Estimated by a model fitted to DFT

Crystal  Functional  Remark  Work of separation [J/m²]
Fm-3m Cu(110)/Pm-3m TbZn(110)  surrogate r2SCAN+rVV10  -  2.91
Fm-3m Ca(100)/P6₃/mmc CaIn₂P₂(10-12)  surrogate r2SCAN+rVV10  this method failed a lab check: work of separation  2.15
Fm-3m Rb2TeCl6(111) on I41/amd CaCrO4(100)  surrogate r2SCAN+rVV10  -  0.44
Cmcm NiB(010)/Pnnm NiSb₂(010)  surrogate r2SCAN+rVV10  -  1.51
Pm-3m ScPd₃(110)/Immm Ti₃B₄(001)  surrogate r2SCAN+rVV10  -  3.73
Fm-3m Pd(110) on P4/mbm YB4(100)  surrogate r2SCAN+rVV10  -  4
P-6m2 TaN(10-10)/Fm-3m Pb(110)  surrogate r2SCAN+rVV10  -  0.95
Pm-3m BaSnO₃(100)/F-43m GaAs(100)  surrogate r2SCAN+rVV10  -  1.37
Fm-3m ScB₁₂(111)/I4/mmm In(101)  surrogate r2SCAN+rVV10  -  1.64
Pm-3m FeNi₃(110)/Pbca PdSe₂(001)  surrogate r2SCAN+rVV10  this method failed a lab check: work of separation  1.86
I4/mmm SrO₂(001)/P-3m1 CaMg₂N₂(0001)  surrogate r2SCAN+rVV10  -  0.69
Pm-3m Sr₃SnO(110)/P2/c MgWO₄(010)  surrogate r2SCAN+rVV10  this method failed a lab check: work of separation  0.76
Pm-3m TiTc(100)/C2/m CuNbO₃(110)  surrogate r2SCAN+rVV10  this method failed a lab check: work of separation  2.44
W(110) in contact with SrSnO₃(001)  surrogate r2SCAN+rVV10  this method failed a lab check: a work of adhesion's change between two substrates  3.22
P6/mmm ThIr₅(0001)/Pbcm CaNb₂O₄(010)  surrogate r2SCAN+rVV10  this method failed a lab check: work of separation  1.85
P4/mmm TiAl(001) on Pm-3m CoAl(111)  surrogate r2SCAN+rVV10  -  5.36
Sr(001) in contact with Mo₂N(100)  surrogate r2SCAN+rVV10  this method has passed no lab check, and failed one on pairs that react  1.5
P6₃/mmc Mg(0001)/I4/mmm TiH₂(101)  surrogate r2SCAN+rVV10  -  1.77
Pm-3m FeCo(110)/P4₂/mnm RuO₂(100)  surrogate r2SCAN+rVV10  -  3.2
P63/mmc Ti2AlC(0001) on P-3m1 MgO2H2(0001)  surrogate r2SCAN+rVV10  this method failed a lab check: work of separation  0.94
F-43m ZrCoBi(100)/Imma Zn₂SnO₄(001) [spinel (100)]  surrogate r2SCAN+rVV10  -  2.03
Cmcm ScSi(010) on P63mc ZnS(10-10) [4H polytype]  surrogate r2SCAN+rVV10  this method failed a lab check: work of separation  1.51
Im-3m W(110)/P4/mcc NbTe₄(110)  surrogate r2SCAN+rVV10  -  2.19
I4₁/amd YSi₂(001)/Fm-3m TiN(100)  surrogate r2SCAN+rVV10  -  1.28